Estimates from a network trained on simulations for real and hypothetical materials (not first-principles results)

Calculations on a Li_Zn center in ordered Mg0.8Zn0.2O (No. 12) with ML-DD-RSH-CAM (remark: further charges may be stable) yield a transition level above valence band (+1/0) of 0.89 eV.
With ML-DFT-r2SCAN, we obtain for a neutral Ge vacancy in Ba2Ca3Al6In4Ge10 (P63/mmc) (Ge-rich) a formation energy of 1.34 eV.
With ML-DD-RSH-CAM, we obtain for a Zn_S center in HgZn2S3 (No. 44) (remark: further charges may be stable) a transition level above valence band (0/-1) of 2.48 eV.
Calculations on La4P3Se (I4/mmm) with ML-r2SCAN+rVV10 yield a shear modulus of 48.0 GPa.